ML-r2SCAN+rVV10 gives Ga<sub>2</sub>SiSb in P-4m2 a volume of 25 Å³ per atom.

ML-r²SCAN gives BaPdSb in P63mc a formation energy with spin-orbit coupling of -1.0 eV/atom.

ML-r2SCAN shifted to the HSE06 gap gives NaYGe<sub>2</sub>O<sub>6</sub> in C2/c a birefringence at 589 nm of 0.03.

ML-r2SCAN+rVV10 gives Ge<sub>15</sub>H<sub>17</sub>NO<sub>2</sub>S in P-1 a distance to the next conduction band of 0.1 eV.

ML-r²SCAN gives HfMn<sub>3</sub>Co<sub>4</sub>Bi<sub>4</sub> in Pm a volume of 19 Å³ per atom.

ML-r²SCAN gives Ti6AlIr5 in Immm a cohesive energy of 6.5 eV/atom.

ML-r²SCAN gives Tl<sub>3</sub>InF<sub>6</sub> in Fm-3m a vibrational free energy (600 K) of -207 meV/atom.

ML-r²SCAN predicts that VZr5Rh6 in Immm has a permittivity at 633 nm (ε2) of 22.